At the ML-r2SCAN+U shifted to the HSE06 gap level, YGa8V7O24 in P-3m1 shows an optical constant n at 589 nm of 2.17.

At the ML-r2SCAN shifted to the HSE06 gap level, K6PuO6 in R-3 shows an optical constant n at 589 nm of 1.80.

At the ML-r2SCAN+U+rVV10 shifted to the HSE06 gap level, Ni7BiAs4RhO22 in P21/c shows an optical constant n at 589 nm of 2.25.

At the ML-r2SCAN+rVV10 shifted to the HSE06 gap level, SbSeBr in P3m1 shows an optical constant n at 589 nm of 3.81.

According to ML-r2SCAN shifted to the HSE06 gap, Ca8Mg8SiO4(AsO4)7F8 in C2 has an optical constant n at 589 nm of 1.67.

At the ML-r2SCAN shifted to the HSE06 gap level, Zn4MnSe5 in Cm shows an optical constant n at 589 nm of 2.63.

At the ML-r2SCAN shifted to the HSE06 gap level, monoclinic Ca₅RuRhAuO₁₁ in C2/m shows an optical constant n at 589 nm of 2.33.

At the ML-r2SCAN+U shifted to the HSE06 gap level, CaCo2O4 in I41/amd shows an optical constant n at 589 nm of 2.29.

According to ML-r2SCAN shifted to the HSE06 gap, monoclinic Bi₆TiO₈(PO₄)₂ in C2 has an optical constant n at 589 nm of 2.20.

At the ML-r2SCAN shifted to the HSE06 gap level, triclinic Sr₃Ge₃O₈(OH)₂ in P1̄ shows an optical constant n at 589 nm of 1.70.

At the ML-r2SCAN shifted to the HSE06 gap level, orthorhombic UNbVO₈ in Pnma shows an optical constant n at 589 nm of 2.11.

According to ML-r2SCAN shifted to the HSE06 gap, monoclinic La(SeO₄)Br in C2/m has an optical constant n at 589 nm of 1.85.

At the ML-r2SCAN shifted to the HSE06 gap level, cubic Ca₄B₆O₁₂Se in I4̄3m shows an optical constant n at 589 nm of 1.78.

At the ML-r2SCAN shifted to the HSE06 gap level, orthorhombic NaOCN in Pnma shows an optical constant n at 589 nm of 1.59.

According to ML-r2SCAN+U+rVV10 shifted to the HSE06 gap, monoclinic NaFe₂Cl₈ in C2/m has an optical constant n at 589 nm of 1.90.

According to ML-r2SCAN+rVV10 shifted to the HSE06 gap, monoclinic B₁₀H₁₂Nb₄O₃ in P2₁ has an optical constant n at 589 nm of 2.88.

According to ML-r2SCAN+U shifted to the HSE06 gap, monoclinic Ca₂SbMoO₆ in C2/m has an optical constant n at 589 nm of 2.16.

At the ML-r2SCAN+rVV10 shifted to the HSE06 gap level, tetragonal CsSnIBr₂ in P4/mmm shows an optical constant n at 589 nm of 2.73.

According to ML-r2SCAN+rVV10 shifted to the HSE06 gap, tetragonal K₄Rb₂GeI₄Br₄ in I4/mmm has an optical constant n at 589 nm of 1.93.

At the ML-r2SCAN+rVV10 shifted to the HSE06 gap level, monoclinic Hf₄SiC₃S₁₆ in C2/m shows an optical constant n at 589 nm of 2.66.

According to ML-r2SCAN shifted to the HSE06 gap, trigonal AgHgRhF₆ in P3̄1c has an optical constant n at 589 nm of 1.92.

At the ML-r2SCAN+rVV10 shifted to the HSE06 gap level, AcI2Br in Cmcm shows an optical constant n at 589 nm of 2.12.

According to ML-r2SCAN shifted to the HSE06 gap, rhombohedral Zn₈Sb₈O₁₉ in R3̄ has an optical constant n at 589 nm of 2.18.

At the ML-r2SCAN+rVV10 shifted to the HSE06 gap level, trigonal LaYGeCl₂ in P3m1 shows an optical constant n at 589 nm of 2.73.